Output of a DFT surrogate for known or invented materials (not first-principles results):

MgV2SiO8 (Pnnm)
functional: ML-HSE06
electronic permittivity: 3.61